Estimated by a model fitted to DFT

SbI₃(0001) on a Cs₂PbCl₆(111) substrate / surrogate r²SCAN+rVV10 / W_sep: 0.19 J/m²
Mo(100) on a Ba₃P₄(010) substrate / surrogate r²SCAN+rVV10 (remark: this method failed a lab check: work of separation) / W_sep: 2.26 J/m²
Zr(10-10) on a Ni(111) substrate / surrogate r²SCAN+rVV10 / W_sep: 4.25 J/m²
Re(0001)/Sr-terminated SrMoO₃(001) interface / surrogate r²SCAN+rVV10 (remark: this method has passed no lab check, and failed one on pairs that react) / W_sep: 1.33 J/m²
CuSe₂(001) on an Ag₃Sn(100) substrate / surrogate r²SCAN+rVV10 / W_sep: 1.1 J/m²
Hf₂Si(211) on a LiTl(110) substrate / surrogate r²SCAN+rVV10 / W_sep: 1.99 J/m²
PtSi(101) on a CsF(110) substrate / surrogate r²SCAN+rVV10 (remark: this method failed a lab check: work of separation) / W_sep: 0.75 J/m²
Cu₂GeTe₃(121) on a ZrMo₂(111) substrate / surrogate r²SCAN+rVV10 / W_sep: 3.31 J/m²
Hf(10-11) on a Ta(110) substrate / surrogate r²SCAN+rVV10 / W_sep: 4.12 J/m²
Im-3m Ir3Ge7(100) on Fm-3m HoTe(100) / surrogate r²SCAN+rVV10 / W_sep: 1.63 J/m²
CuZn(110)/corundum-structured In₂O₃(01−12) interface / surrogate r²SCAN+rVV10 (remark: this method failed a lab check: a work of adhesion's change between two substrates) / W_sep: 1.55 J/m²
CuRhO₂(10-11) on a SnS₂(0001) substrate / surrogate r²SCAN+rVV10 / W_sep: 0.36 J/m²